B4Bi2O21Si4Tl4Zn2 (No. 1) | ML-r2SCAN | formation energy from the elements: -2.20 eV/atom
AsMg3P (No. 11), P vacancy (VP) | ML-HSE06 (remark: further charges may be stable) | (0/-) charge transition level above the VBM: 1.85 eV
amorphous Si92Hf8 oxide | ML-r2SCAN (remark: a learned potential made the glass) | static dielectric constant: 4.31
(010) Ag2S2SnTe2Zn surface (No. 7) | ML-r2SCAN | r²SCAN adsorption energy of O: 1.65 eV